crystal	space group	system	theory	remark	ionization energy [eV]
Cs2ZnHfS4 (cesium zinc hafnium sulfide)	C2/c	(11-2) slab, from the bulk band edges	ML-HSE06	-	5.69
CuP2 (copper phosphide)	P2_1/c	(100) slab, from the bulk band edges	ML-HSE06	-	4.44
Sr2Pd(PO4)2	Cm	(041) surface, from the bulk band edges	ML-r2SCAN	-	6.19
Ca2SmTi9O19 (calcium samarium titanium oxide)	Pm	(11-1) slab, from the bulk band edges	ML-HSE06	4f levels left out	3.82
YAgTe2	P-421m	(001) surface, from the bulk band edges	ML-r2SCAN+rVV10	-	4.99
TeSe2 (0001)	R-3m	from the bulk band edges	ML-r2SCAN+rVV10	-	5.58
BaLaAuSe3	Cmcm	(041) surface, from the bulk band edges	ML-HSE06	-	5.55
Mg3Co2O6 (magnesium cobalt oxide)	C2/c	(11-1) slab, from the bulk band edges	ML-r2SCAN+U	-	5.19
K2Rb3LiPa2F16 (11-2)	Cm	from the bulk band edges	ML-r2SCAN	-	8.60
LaBi4HSe3S4	P63/mmc	(11-20) surface, from the bulk band edges	ML-HSE06	-	5.31
Tb2TiO5 (terbium titanium oxide)	Pnma	(001) slab, from the bulk band edges	ML-r2SCAN	4f levels left out	5.93
LiIrO2 (lithium iridium oxide)	R-3m	(21-31) slab, from the bulk band edges	ML-HSE06	-	4.92
LaYAl2O6 (lanthanum yttrium aluminum oxide)	Pmn2_1	(110) slab, from the bulk band edges	ML-HSE06	-	7.31
SrCaMg4BiSb3 (20-1)	P2_1/m	from the bulk band edges	ML-HSE06	-	3.63
Sr3As4O12Cl2 (110)	Amm2	from the bulk band edges	ML-r2SCAN	-	7.84
Y24Al7IrO48	P1	(021) surface, from the bulk band edges	ML-r2SCAN	-	4.35